Machine-learning estimates, not calculations

[surrogate r²SCAN+rVV10] AlB2(0001)/Mg(0001) interface: work per unit area to separate the interface into two free surfaces = 2.44 J m-2
[surrogate r²SCAN+rVV10] Sn(100)/NiTe2(0001) interface: work per unit area to separate the interface into two free surfaces = 0.66 J m-2
[surrogate r²SCAN+rVV10] BeSe(110)/SiC(110) (F-43m) interface: work per unit area to separate the interface into two free surfaces = 1.49 J m-2
[surrogate r²SCAN+rVV10] I-4 Ni3P(110) on I4/mcm RbN3(001) (remark: this method failed a lab check: work of separation): work per unit area to separate the interface into two free surfaces = 0.54 J m-2
[surrogate r²SCAN+rVV10] Pd(001) on Y2Si2O7(111) (thortveitite structure) (remark: this method failed a lab check: a work of adhesion's change between two substrates): reversible work per unit area to separate the interface into two free surfaces = 0.99 J m-2
[surrogate r²SCAN+rVV10] Co2MnSi(110)/KLuS2(10-14) interface (remark: this method failed a lab check: work of separation): work per unit area to separate the interface into two free surfaces = 0.95 J m-2
[surrogate r²SCAN+rVV10] NiGe(001)/Pt2Ge(10-10) interface: work per unit area to separate the interface into two free surfaces = 2.81 J m-2
[surrogate r²SCAN+rVV10] Ni3Si(100)/GaAs(100) interface (remark: this method failed a lab check: work of separation): work per unit area to separate the interface into two free surfaces = 3.03 J m-2
[surrogate r²SCAN+rVV10] SnO(001) (litharge type) with a Pb(001) overlayer (remark: this method failed a lab check: a work of adhesion's change between two substrates): reversible work per unit area to separate the interface into two free surfaces = 0.32 J m-2
[surrogate r²SCAN+rVV10] I4/mmm Ba2HfS4(110) on R-3m KErS2(0001): work per unit area to separate the interface into two free surfaces = 0.26 J m-2
[surrogate r²SCAN+rVV10] P63/mmc Hf2S(0001) on Fm-3m TbN(100) (remark: this method failed a lab check: work of separation): work per unit area to separate the interface into two free surfaces = 3.18 J m-2
[surrogate r²SCAN+rVV10] MgF2(100)/Ca3PN(100) interface: work per unit area to separate the interface into two free surfaces = 0.95 J m-2